Estimated by a model fitted to DFT

surrogate r2SCAN+rVV10 gives the LuMg (100)/Ir3Si4 (100) interface a work of separation of 4.2 J m⁻².
surrogate r2SCAN+rVV10 predicts that the Ba2Nb5O9 (001)/ZrGe2 (010) interface has a work of separation of 1.8 J m⁻².
surrogate r2SCAN+rVV10 gives the SrHg (100)/Nb3Te4 (10-10) interface a work of separation of 1.3 J m⁻².
surrogate r2SCAN+rVV10 predicts that the Cr (110)/spinel-type ZnGa2O4 (001) interface (remark: this method failed a lab check: a work of adhesion's change between two substrates) has a work of separation of 1.9 J m⁻².
surrogate r2SCAN+rVV10 gives the Co2Si (001)/MnPt (110) interface a work of separation of 3.7 J m⁻².
surrogate r2SCAN+rVV10 gives the Cr (110)/Ca2Ta2O7 (110) interface (remark: this method failed a lab check: work of separation) a work of separation of 1 J m⁻².
surrogate r2SCAN+rVV10 gives the BaI2 (100)/Rb2PtS2 (001) interface a work of separation of 0.3 J m⁻².
surrogate r2SCAN+rVV10 predicts that P213 PdGa(100) on R-3m BaTiF6(01-12) (remark: this method failed a lab check: work of separation) has a work of separation of 0.4 J m⁻².